Within ML-r2SCAN shifted to the HSE06 gap + SOC, Rb2SrI2F2 (space group I4/mmm) is found to have a predicted onset above band gap of 0.060 eV.
Na3Be2TlCl8 (space group C2, monoclinic) was studied in ML-r2SCAN+rVV10 shifted to the HSE06 gap, where its predicted onset above band gap equals 0.114 eV.
Within ML-r2SCAN+U+rVV10 shifted to the HSE06 gap, K2Rb2VFeBr10 (space group Pm) is found to have a predicted onset above band gap of 0.117 eV.
Within ML-r2SCAN+U shifted to the HSE06 gap, CrLi2TeO7 (space group P-1, triclinic) is found to have a predicted onset above band gap of 0.087 eV.